Formula & Space group & Functional & Estimated band gap [eV] \\
\hline
gadolinium bismuth oxide GdBi₁₂O₂₀ & No. 197 & ML-r2SCAN & 0.00 \\
ordered CoAs₀.₅P₀.₅ & No. 31 & ML-r2SCAN & 0.00 \\
strontium palladium germanide Sr₄Pd₃Ge & No. 139 & ML-r2SCAN & 0.00 \\
intermetallic Hf₆PtSn₂ & No. 148 & ML-r2SCAN & 0.00 \\